Properties predicted by machine learning (not simulated directly)

compound  symmetry  system  functional  remark  result
Ba₂SnO₄  I4/mmm  K_Ba  ML-DD-RSH-CAM  further charges may be stable  transition level ε(0/-1) measured from the VBM 1.79 eV
Pb₃InTe₄  Pm3̄m  -  ML-r2SCAN meta-GGA  -  ω_p 3.37 eV
La₈As₇ReO₃₂  P1  -  ML-HSE06 hybrid DFT  -  enthalpy of formation -2.39 eV/atom
Nb₄C₂BiAs  P6̄m2  -  ML-r2SCAN meta-GGA  -  ω_p 4.66 eV
Np₂H₂SeS(0001)  P3̄m1  -  ML-r2SCAN meta-GGA  -  E_vac − E_VBM 4.70 eV
rhombohedral Bi₃Se₄(0001) on top of orthorhombic BaZnF₄(110)  -  -  ML-r2SCAN+rVV10 with HSE06 band edges  this method failed a lab check  electron injection barrier 3.48 eV
ScPt contact on ZnO(101̄0)  -  -  ML-r2SCAN with HSE06 band edges  this method failed a lab check  electron injection barrier -0.26 eV
Sr3Sc2O6  I4/mmm  (001) surface, from the bulk band edges  ML-HSE06 hybrid DFT  -  E_vac − E_VBM 5.25 eV
Li(110)/La₂SiO₅(100)  -  -  ML-r2SCAN+rVV10 with HSE06 band edges  -  electron injection barrier 1.29 eV
HgGa₄Sb₄Te  R3m  Li_Hg  ML-HSE06 hybrid DFT  further charges may be stable  transition level ε(0/-1) measured from the VBM 0.01 eV
Sb₂NiS₆(0001)  P3̄1m  -  ML-r2SCAN+rVV10  -  γ_surf 0.13 J m-2
Ta2Nb6N7O  P2/m  -  ML-DFT (PBEsol)  -  bulk modulus 330 GPa
SrMg₃Pa₈P₁₂N₄  Cmcm  -  ML-r2SCAN meta-GGA  -  enthalpy of formation -1.40 eV/atom
a-HfSiO₄ with a crystalline Ti₃GeN₄ overlayer  -  -  ML-r2SCAN meta-GGA  a learned potential made the glass  unrelaxed interfacial separation energy per unit area 1.05 J m-2
a-Se-Te-Ge-As (23 at.% Te, 17 at.% Ge and 14 at.% As, balance Se)  -  -  ML-r2SCAN+rVV10  a learned potential made the glass  density 4.63 g/cm3
ordered YIn₂.₅Ga₀.₅  Amm2  -  ML-r2SCAN meta-GGA  -  bulk modulus 62 GPa
ordered Ba₀.₅Sr₀.₅Be₂N₂(111)  P4/mmm  -  ML-r2SCAN meta-GGA  -  E_vac − E_VBM 3.00 eV
amorphous Sc64Ni36 oxynitride with 25% N  -  -  ML-r2SCAN+rVV10  a learned potential made the glass  E_form -2.63 eV/atom
Cd3Cr on amorphous Al2O3  -  -  ML-r2SCAN meta-GGA  a learned potential made the glass; this method failed a lab check  effective work function of the metal on the dielectric 3.88 eV
SrAgSeF(001)  P4/nmm  from the bulk band edges  ML-r2SCAN meta-GGA  -  E_vac − E_VBM 5.38 eV
Hf(0001)/1L MoSSe (Se side down) junction  -  -  ML-r2SCAN+rVV10 with HSE06 band edges  this method failed a lab check  electron injection barrier 0.79 eV
AgPb on amorphous SiO2  -  -  ML-r2SCAN meta-GGA  a learned potential made the glass  unrelaxed interfacial separation energy per unit area 0.04 J m-2
hexagonal GaN(112̄0)/cubic SnTe(111)  -  -  ML-r2SCAN+rVV10 with HSE06 band edges  -  valence band offset (GaN relative to SnTe) -2.27 eV
TlFe2Ag7F14  P-1  interstitial F  ML-r2SCAN with HSE06 band edges  further charges may be stable  transition level ε(0/-1) measured from the VBM 0.95 eV